Compound & Space group & Case & Theory & Remark & mid-gap defect formation energy in the most favourable chemical-potential limit [eV] \\
\hline
hafnium(IV) selenide & P3̄m1 & interstitial thorium & an ML model of the study of a defect (r2SCAN+rVV10, against HSE06's band edges) & further charges may be stable & -0.15 \\